Machine-learning estimates, not calculations

[ML-HSE06] ZB GaAs, H–O defect pair (H(i)–O(i)) (remark: shallow levels aren't counted): Ec − ε(+/−) = 0.35 eV
[surrogate HSE06] monoclinic HfO2 (P21/c), Mn on Hf's site next to Sr on Hf's site (remark: shallow levels aren't counted): Ec − ε(3−/4−) = 2.16 eV